Rough figures, taken from calculations and perturbed at random.

We report the approximate HSE06 hybrid DFT E_c − ε(-2/0) for Ca on Hf's site next to Ti on Hf's site in monoclinic HfO2 (P21/c) (remark: the host may rearrange around Ca_Hf–Ti_Hf(0)) as 4.07 eV.
Based on approximate HSE06 hybrid DFT, the E_c − ε(0/+1) for a C substitutional on N in hexagonal BN is estimated at 5.46 eV.
Approximate HSE06 hybrid DFT E_c − ε(-3/-2) for a B substitutional on C paired with a vacancy on the Si sublattice in 4H-SiC (P63mc) (remark: B_C–v_Si(-2) can rearrange into a lower defect; B_C–v_Si can rearrange into a lower defect): 0.65 eV.
The value we adopt for the approximate HSE06 hybrid DFT E_c − ε(+1/+3) of a C substitutional on O paired with a Li interstitial defect in alpha-quartz SiO2 (remark: the host may rearrange around C_O–Li_i(+3); C_O–Li_i(+3) may not be converged; C_O–Li_i(+1) is lower with its parts further apart) is about 7.01 eV.
Based on approximate HSE06 hybrid DFT, the E_c − ε(-1/+1) for a C substitutional on Si paired with a P substitutional on Si in α-quartz SiO2 (P3221) (remark: the host may rearrange around C_Si–P_Si(-1)) is estimated at about 2.35 eV.
For the E_c − ε(-1/0) of Mo on In's site next to a vacancy of In in bixbyite In2O3 (Ia-3) (remark: at or just beyond a band edge in HSE06), approximate PBE0 yields about 0.8 eV.
Within the approximate HSE06 hybrid DFT approximation, the E_c − ε(0/+1) for a Bi substitutional paired with a Te substitutional in diamond cubic Si (Fd-3m) takes the value about -0.09 eV.
Entry for a C substitutional on O paired with a H interstitial defect in α-quartz SiO2 (remark: the host may rearrange around C_O–H_i(-3); C_O–H_i(-3) may not be converged; at or just beyond a band edge in HSE06): approximate HSE06 hybrid DFT E_c − ε(-3/-1) = about -0.35 eV.
Estimated E_c − ε(-1/0) for Ge on C's site next to interstitial H in C (Fd-3m) (remark: Ge_C–H_i(0) is lower with its parts further apart) (approximate HSE06 hybrid DFT): 1.50 eV.
The E_c − ε(-2/-1) that approximate PBE0 assigns to a Ca substitutional on Hf paired with a F substitutional on O in monoclinic HfO2 (P21/c) (remark: at or just beyond a band edge in HSE06) is 0.71 eV.
